Estimates for ideal, clean interfaces

MgAg (100) on top of Ti5Te4 (110) by estimated r2SCAN+rVV10 => work per unit area to separate the interface into two free surfaces 0.9 J m-2
Zr (0001) on top of YSe (100) by estimated r2SCAN+rVV10 => work per unit area to separate the interface into two free surfaces 1.9 J m-2
GaP (110) on top of Ba2ZrS4 (001) by estimated r2SCAN+rVV10 => work per unit area to separate the interface into two free surfaces 0.5 J m-2
Nb5B6 (010) on top of K2S3 (010) by estimated r2SCAN+rVV10 (remark: this method failed a lab check: work of separation) => work per unit area to separate the interface into two free surfaces 3 J m-2